formula & method & valence-band offset (NaCl minus La₂O₂S) [eV] \\
\hline
NaCl(110) (Fm3̄m)/La₂O₂S(011̄1) (P3̄m1) interface & ML-r²SCAN+rVV10 with HSE06 band edges & -2.00 \\